# Learned estimates of DFT results for known or invented materials (not first-principles results)

With ML-r²SCAN, we obtain for Mg6PtO8 (Fm-3m) (at 300 K) a monoisotopic lattice thermal conductivity of 15 W/m·K. With ML-GGA-PBEsol, we obtain for A15 Nb3Au(100) a surface formation energy of 2.5 J m-2. Calculations on ScHf2Sn (P4/mmm) with ML-r²SCAN yield a formation energy per atom of -0.3 eV atom⁻¹. Calculations on TaSi2GePt8 (C2/c) with ML-r²SCAN yield an estimated band gap of 0.0 eV.